## β-Al1.25In0.25Ga0.5O3/β-Al0.5Ga1.5O3 heterojunction, coherently strained to (001)-oriented β-Al1.25In0.25Ga0.5O3
an ML model of a dielectric-dependent hybrid with spin–orbit coupling results
remark: this method failed a lab check
electron barrier from the first layer into the second: -0.3 eV

## a-Bi24.9Y8.2Ti5.8O61.2
ML-DFT (r2SCAN) results
remark: a learned potential made the glass
static dielectric constant: 24

## Fm-3m TiN(100) on C2/m Al2O3(100)
ML-r2SCAN+rVV10 with HSE06 band edges results
remark: this method failed a lab check
electron barrier: 1.5 eV

## Fm-3m NbC(100) on P63/mmc BN(0001)
ML-r2SCAN+rVV10 with HSE06 band edges results
remark: this method failed a lab check
electron barrier: 2.0 eV

## Gd7Cu16TaO32 (space group C2)
ML-r2SCAN+U results
predicted band gap: 0.4 eV

## amorphous nickel-antimony-sulfur (46 at.% Ni, 26 at.% Sb and 28 at.% S)
ML-r2SCAN+rVV10 results
remark: a learned potential made the glass
density: 6.1 g/cm³

## 2L-SnBi2Se4
ML-r2SCAN+rVV10 results
remark: this method failed a lab check
work of separation: 0.30 J/m²

## La (space group P63/mmc), dilute Hf solute
ML-DFT (r2SCAN) results
heat of solution from its element: 0.8 eV

## tetragonal K3GeF7 (space group P4/mbm)
ML-DFT (r2SCAN) results
bulk modulus: 35 GPa

## Cu2As/Si (110)
ML-r2SCAN with HSE06 band edges results
remark: this method failed a lab check
electron barrier: 0.5 eV

## cubic MnCu6SnTe8 (100) surface (space group P-43m)
ML-RPBE results
adsorption energy of H by RPBE: 0.6 eV

## tetragonal ZrCo4Al8 (space group I4/mmm)
ML-DFT (r2SCAN) results
predicted band gap: 0.0 eV

## amorphous gallium-silicon-arsenic-phosphorus (20 at.% Ga, 65 at.% Si, 10 at.% As and 5 at.% P)
ML-r2SCAN+rVV10 results
remark: a learned potential made the glass
Young's modulus: 91 GPa

## ZrN (100)/single-layer PdS2
ML-r2SCAN+rVV10 with HSE06 band edges results
remark: this method failed a lab check
electron barrier: 0.9 eV

## YMgPdAu (space group F-43m)
ML-DFT (r2SCAN) results
plasma frequency: 6.5 eV

## Tc (0001) on Al6Ge5 (10-11)
ML-r2SCAN+rVV10 results
remark: this method failed a lab check
work of separation: 3.4 J/m²